Output of a DFT surrogate for real and hypothetical materials (not calculations):

compound & space group & theory & remark & highest zone-center phonon [cm-1] \\
\hline
Rb$_2$BaAl$_4$Si$_4$O$_{16}$ & Iba2 & ML-r²SCAN & without LO-TO splitting & 1132 \\